{"formula": "tetragonal SrBeZn2O", "sg": "P4/nmm", "xc": "ML-DFT (r2SCAN)", "electronic DOS g(E_F) [per eV per atom]": 0.217}
{"formula": "orthorhombic Cr2NiPt6", "sg": "Fmmm", "xc": "ML-DFT (r2SCAN)", "electronic DOS g(E_F) [per eV per atom]": 0.85}
{"formula": "Sc2Pt2Sn", "sg": "C2/c", "xc": "ML-DFT (r2SCAN)", "electronic DOS g(E_F) [per eV per atom]": 0.495}
{"formula": "monoclinic LaNi3InN4", "sg": "C2/m", "xc": "ML-DFT (r2SCAN)", "electronic DOS g(E_F) [per eV per atom]": 0.290}
{"formula": "orthorhombic Ag4S3Cl", "sg": "Pmn21", "xc": "ML-DFT (r2SCAN)", "electronic DOS g(E_F) [per eV per atom]": 0.515}
{"formula": "orthorhombic LaMgNi2", "sg": "Pnma", "xc": "ML-DFT (r2SCAN)", "electronic DOS g(E_F) [per eV per atom]": 0.589}
{"formula": "cubic Mn3CoN", "sg": "P213", "xc": "ML-DFT (r2SCAN)", "electronic DOS g(E_F) [per eV per atom]": 0.453}
{"formula": "monoclinic Mo9Pd2Pt", "sg": "C2/m", "xc": "ML-DFT (r2SCAN)", "electronic DOS g(E_F) [per eV per atom]": 0.76}
{"formula": "MnCuAgZn", "sg": "F-43m", "xc": "ML-DFT (r2SCAN)", "electronic DOS g(E_F) [per eV per atom]": 0.365}
{"formula": "Na2RhIn3", "sg": "Cm", "xc": "ML-DFT (r2SCAN)", "electronic DOS g(E_F) [per eV per atom]": 0.402}
{"formula": "rhombohedral ordered ScSe0.2S0.8", "sg": "R-3m", "xc": "ML-DFT (r2SCAN)", "electronic DOS g(E_F) [per eV per atom]": 0.559}
{"formula": "cubic Ta2Mn13Nb8B6", "sg": "Fm-3m", "xc": "ML-DFT (r2SCAN)", "electronic DOS g(E_F) [per eV per atom]": 0.471}